{"compound": "Be (0001) on SrO-terminated cubic perovskite-type SrTiO₃ (001)", "method": "ML-r2SCAN+rVV10 with HSE06 band edges", "φBn [eV]": 1.7}
{"compound": "CoAl (110) on M′-fergusonite-type YTaO₄ (010)", "method": "ML-r2SCAN+rVV10 with HSE06 band edges", "φBn [eV]": 1.1}